1. Al2Ge2S7 (C2/m, #12), (20-1) slab: an ML model of the study of adsorption in HSE06 (starting from r2SCAN's structures) adsorption energy of OH by HSE06 1.29 eV
2. GaGe2Si4As (R3m, #160), temperature: 300: ML-r²SCAN mean lattice thermal conductivity with one isotope of each element at 300 K by the Boltzmann equation in r2SCAN 60 W/(m K)
3. BaB2N2 (P4/mbm, #127): ML-r²SCAN phonon-limited resistivity at 300 K 28.0 μΩ cm
4. CsRhGeSe2S2 (R3, #146), (01-15) slab: ML-RPBE adsorption energy of N by RPBE 1.34 eV
5. HfNiAu (Pnma, #62): ML-r²SCAN phonon-limited resistivity at 300 K 26.0 μΩ cm
6. SbTeSe (Pbca, #61): ML-HSE predicted band gap 0.72 eV
7. Ti2CdNi3GeAs6 (C2, #5): ML-r2SCAN+rVV10 plasma frequency 2.49 eV
8. NiGa/BP(110): ML-r²SCAN interface energy 1.64 J/m²
9. a-Nb0.5Ta0.35Zr0.15O2.42: ML-r2SCAN+rVV10 (remark: a learned potential made the glass) density 5.53 g/cm³
10. GeSe(001) on HfS2(0001): ML-r2SCAN+rVV10 with HSE06 band edges valence offset (film less substrate) 1.43 eV
11. CuO (Fm-3m), (311) surface, from the bulk band edges: ML-r2SCAN+U ionization energy 5.53 eV
12. Fm-3m Pb(110) on I-42d CuPN2(100): ML-r2SCAN+rVV10 (remark: this method failed a lab check) work of separation 1.55 J/m²